Task: estimate the ML-r2SCAN+U result for trigonal rubidium copper gallium oxide RbCuGa$_2$O$_8$ (space group P$\bar{3}$).
Answer: average electron effective mass 8 m_e

Q: What does ML-r2SCAN+rVV10 give for triclinic HfAg$_5$Bi$_3$Se$_8$S$_5$ (space group P$\bar{1}$)?
A: The average electron effective mass is 0.5 m_e.

Task: estimate the ML-r2SCAN+rVV10 result for monoclinic K$_4$ReAu$_2$I$_{16}$Cl$_2$ (space group C2/m).
Answer: average electron effective mass 1.2 m_e

Task: estimate the ML-r2SCAN+rVV10 result for Fr2AsBr5 (space group #107).
Answer: average electron effective mass 0.9 m_e

Q: What does ML-r2SCAN give for tetragonal cesium gallium hydride Cs$_3$GaH$_5$ (space group I4/mcm)?
A: The average electron effective mass is 1.1 m_e.

Task: estimate the ML-r2SCAN+rVV10 result for monoclinic C$_2$H$_2$Ag$_3$I$_2$N$_3$ (space group P2/c).
Answer: average electron effective mass 0.6 m_e

Task: estimate the ML-r2SCAN result for monoclinic barium copper fluoride Ba$_4$Cu$_5$F$_{22}$ (space group C2/c).
Answer: average electron effective mass 20 m_e

Q: What does ML-r2SCAN+rVV10 give for Ca2SnTe3 (space group Immm)?
A: The average electron effective mass is 0.20 m_e.

Task: estimate the ML-r2SCAN+U result for tetragonal lithium manganese iron fluoride Li$_2$Mn$_7$FeF$_{20}$ (space group I4/mmm).
Answer: average electron effective mass 10 m_e

Task: estimate the ML-r2SCAN+rVV10 result for monoclinic SrIrSeI$_3$ (space group C2/c).
Answer: average electron effective mass 0.7 m_e

Task: estimate the ML-r2SCAN+rVV10 result for triclinic Co(Ge$_4$O$_4$)(OH)·3H$_2$O (space group P$\bar{1}$).
Answer: average electron effective mass 4 m_e

Task: estimate the ML-r2SCAN+rVV10 result for triclinic C$_{22}$H$_{24}$Tm$_4$O$_4$Zn (space group P$\bar{1}$).
Answer: average electron effective mass 5 m_e

Task: estimate the ML-r2SCAN+rVV10 result for triclinic N$_{16}$H$_{14}$Se$_5$ (space group P$\bar{1}$).
Answer: average electron effective mass 2.6 m_e

Q: What does ML-r2SCAN+rVV10 give for hexagonal rubidium scandium neptunium sulfide Rb$_4$ScNp$_3$S$_8$ (space group P6$_3$/mcm)?
A: The average electron effective mass is 0.5 m_e.

Task: estimate the ML-r2SCAN+rVV10 result for orthorhombic HI$_3$ (space group Cmc2$_1$).
Answer: average electron effective mass 0.8 m_e

Task: estimate the ML-r2SCAN result for AlCrInFeO6 (space group R3c).
Answer: average electron effective mass 10 m_e

Task: estimate the ML-r2SCAN+rVV10 result for tetragonal Mn$_3$H$_7$SO (space group I4/mmm).
Answer: average electron effective mass 1.1 m_e

Task: estimate the ML-r2SCAN+rVV10 result for monoclinic NiBr$_2$·6H$_2$O (space group C2/m).
Answer: average electron effective mass 14 m_e

Task: estimate the ML-r2SCAN result for tetragonal Rb$_2$Ca$_2$HBr$_5$ (space group P4/mmm).
Answer: average electron effective mass 0.8 m_e

Task: estimate the ML-r2SCAN+rVV10 result for cubic Tl$_2$MnGeSe$_4$ (space group P23).
Answer: average electron effective mass 0.9 m_e

Task: estimate the ML-r2SCAN result for rhombohedral CsTl$_3$TeAs$_2$O$_7$ (space group R$\bar{3}$).
Answer: average electron effective mass 0.8 m_e

Q: What does ML-r2SCAN+rVV10 give for rhombohedral CdAl$_4$As$_4$S (space group R3m)?
A: The average electron effective mass is 0.4 m_e.

Task: estimate the ML-r2SCAN result for monoclinic sodium palladium yttrium selenide Na$_2$PdY$_2$Se$_6$ (space group C2/m).
Answer: average electron effective mass 0.9 m_e

Task: estimate the ML-r2SCAN result for monoclinic SrCu$_8$Mg$_2$V$_6$O$_{26}$ (space group Pm).
Answer: average electron effective mass 13 m_e